Learned estimates of DFT results

Q: What does ML-DFT-HSE06 give for a substitutional Cr impurity at the Al site in InAl3S6 (P31) (remark: further charges may be stable)?
A: The (1+/0) donor level above the valence band is 0.47 eV.